Surrogate-model predictions (not first-principles results).

AlCu4Ca (space group Cmmm), (201) slab
functional: ML-r²SCAN
work function: 3.73 eV

Y3ScGa4Ge2 (space group P-3m1), Ga and Ge on each other's sites, charge: 0
functional: ML-r²SCAN
energy to exchange two nearby atoms: 0.12 eV

BaSc2Mg (space group R-3m), (10-14) surface
functional: ML-r²SCAN
work function: 2.71 eV

MgLaSiPS6 (space group R3), point defect V_S
functional: ML-DD-RSH-CAM
remark: further charges may be stable
transition level above valence band (+1/0): 1.41 eV

RhTa2C (space group P6_3/mmc), pair of Rh_Ta and Ta_Rh antisite defects, charge: 0
functional: ML-r²SCAN
energy to exchange two nearby atoms: 2.63 eV

Co2NiO4 (space group Fd-3m)
functional: ML-r2SCAN+U
electronic permittivity: 6.58

glassy Si–B–O–N (31.6 at.% Si, 6 at.% B, 43.1 at.% O and 19.4 at.% N)
functional: ML-r2SCAN with HSE06's shift
remark: a learned potential made the glass; this method failed a lab check
estimated Tauc gap: 5.46 eV

Bi6VAlO13 (space group R3c)
functional: ML-r²SCAN
shear modulus: 29.3 GPa